ML-HSEsol predicts that AlBeSiSb3 [C2221, orthorhombic] (remark: without LO-TO splitting) has a highest Γ-point phonon frequency of 503 cm^-1.
ML-r²SCAN+U predicts that TaVO4 [C2/m] (remark: without LO-TO splitting) has a highest Γ-point phonon frequency of 888 cm^-1.
ML-r²SCAN predicts that Y2Sb2RuPtO12 [P-1] (remark: without LO-TO splitting) has a highest Γ-point phonon frequency of 745 cm^-1.
ML-r²SCAN+U predicts that InCuF6 [R-3, rhombohedral] (remark: without LO-TO splitting) has a highest Γ-point phonon frequency of 585 cm^-1.
ML-r²SCAN+U gives Ti4Hf7GeO24 [P4/m, tetragonal] (remark: without LO-TO splitting) a highest Γ-point phonon frequency of 825 cm^-1.
ML-r²SCAN gives GaCu2Sc2 [P42/mmc, tetragonal] (remark: without LO-TO splitting) a highest Γ-point phonon frequency of 255 cm^-1.
ML-r²SCAN gives ZnCdSiSe4 [I-4, tetragonal] (remark: without LO-TO splitting) a highest Γ-point phonon frequency of 415 cm^-1.
ML-r²SCAN predicts that Gd2Ca2O5 [P-3, trigonal] (remark: without LO-TO splitting) has a highest Γ-point phonon frequency of 577 cm^-1.
ML-r²SCAN predicts that In2ZnCa2O6 [P4122, tetragonal] (remark: without LO-TO splitting) has a highest Γ-point phonon frequency of 603 cm^-1.
ML-r²SCAN+rVV10 gives PrRbS2 [C2/m, monoclinic] (remark: without LO-TO splitting) a highest Γ-point phonon frequency of 263 cm^-1.
ML-r²SCAN gives calcium indium oxide [Fd-3m, cubic] (remark: without LO-TO splitting) a highest Γ-point phonon frequency of 589 cm^-1.
ML-r²SCAN gives Th6LuC8 [I4/mmm, tetragonal] (remark: without LO-TO splitting) a highest Γ-point phonon frequency of 930 cm^-1.
ML-r²SCAN predicts that MnHfAs [P4/nmm, tetragonal] (remark: without LO-TO splitting) has a highest Γ-point phonon frequency of 258 cm^-1.
ML-r²SCAN predicts that GeAl [P4/mmm, tetragonal] (remark: without LO-TO splitting) has a highest Γ-point phonon frequency of 279 cm^-1.
ML-r²SCAN gives In2CaN2 [R-3m, rhombohedral] (remark: without LO-TO splitting) a highest Γ-point phonon frequency of 485 cm^-1.
ML-r²SCAN predicts that SiIn2 [P6/mmm, hexagonal] (remark: without LO-TO splitting) has a highest Γ-point phonon frequency of 252 cm^-1.